According to ML-DFT-r2SCAN, Cr2Rh3C (space group R-3m) has a bulk modulus (K) of 227 GPa.

According to ML-DFT-r2SCAN, Y4CuAl (space group P4/mmm) has a bulk modulus (K) of 54 GPa.